{"formula": "tetragonal CuInS2(101) with a cubic CdTe(110) overlayer", "xc": "ML-r2SCAN+rVV10 with HSE06 band edges", "CBO (CdTe − CuInS2) [eV]": 0.12}
{"formula": "Ti2CoPt", "sg": "P2/m", "xc": "ML-DFT-r2SCAN", "ε2^inter(1.25 eV)": 32.0}